Machine-learning estimates, not calculations

According to ML-predicted r2SCAN+rVV10, boron phosphide (110) [F-43m] covered by MgPd(100) [Pm-3m] (remark: this method failed a lab check: work of separation) has an interfacial work of separation of 2.47 J m⁻².
At the ML-predicted r2SCAN+rVV10 level, P6/mmm LaGa2(10-11) on Pnma GaO2H(100) (remark: this method failed a lab check: work of separation) shows an interfacial work of separation of 0.8 J m⁻².
At the ML-predicted r2SCAN+rVV10 level, dititanium oxide (0001) [P-3m1] covered by LaNi₂(100) [Fd-3m] shows an interfacial work of separation of 3.74 J m⁻².
According to ML-predicted r2SCAN+rVV10, strontium molybdate (112) [I4₁/a] covered by hafnium carbide (100) [Fm-3m] (remark: this method failed a lab check: work of separation) has an interfacial work of separation of 1.14 J m⁻².
At the ML-predicted r2SCAN+rVV10 level, Pm-3m HoTl(100) on I4/mmm HfH2(101) shows an interfacial work of separation of 2.14 J m⁻².
At the ML-predicted r2SCAN+rVV10 level, Fd-3m MgCu2(110) on P63/mmc Co(0001) shows an interfacial work of separation of 2.96 J m⁻².
According to ML-predicted r2SCAN+rVV10, LaMg(111) [Pm-3m] covered by titanium(0001) [P6₃/mmc] has an interfacial work of separation of 2.58 J m⁻².
According to ML-predicted r2SCAN+rVV10, Pb(001) on YAlO3(001) (orthorhombic perovskite structure) (remark: this method failed a lab check: a work of adhesion's change between two substrates) has an interfacial work of separation of 0.5 J m⁻².